Machine-learning estimates, not calculations

compound; symmetry; system; method; remark; result
rutile SnO2; -; nearest-neighbor pair of Re replacing a Sn atom and Be substituting for Sn; ML-HSE06; shallow levels aren't counted; ε(+2/+1) above the valence band maximum 0.34 eV
4H-SiC; P63mc; nearest-neighbor pair of Ti replacing a Si atom and a Pd_C substitution; ML-predicted HSE06; shallow levels aren't counted; transition level above valence band (+1/0) 1.28 eV
MgO; Fm-3m; Se_O substitutional defect and Y on the Mg sublattice side by side; ML-HSE06; shallow levels aren't counted; energy of the 0/-1 transition above the valence band top 6.42 eV
diamond; -; silver on the carbon site paired with substitutional boron on the carbon sublattice; ML-predicted HSE06; shallow levels aren't counted; transition level above valence band (0/-1) 2.26 eV
HfZrO4; Pc; V_O-Fe_i pair, an ordered alloy; surrogate HSE06; shallow levels aren't counted; energy of the +2/+1 transition above the valence band top 3.87 eV
wurtzite GaN; -; As on N's site next to Se on N's site; ML-estimated HSE06; shallow levels aren't counted; +2/+1 level relative to the VBM 0.29 eV
monoclinic HfO2; P21/c; Mg_Hf-Te_O complex; ML-HSE06; shallow levels aren't counted; thermodynamic +2/0 level above the valence band 2.19 eV
monoclinic Ga2O3; -; F_O-F_i complex; estimated HSE06; shallow levels aren't counted; +2/+1 level relative to the VBM 0.26 eV
α-BeO; -; C on the Be sublattice paired with Mg occupying one Be site at nearest-neighbour distance; ML-HSE06; shallow levels aren't counted; transition level above valence band (-2/-4) 8.51 eV
c-Si; -; complex of substitutional P on the Si site and Na at an interstitial site at nearest-neighbour separation; ML-HSE06; shallow levels aren't counted; energy of the +2/0 transition above the valence band top 0.84 eV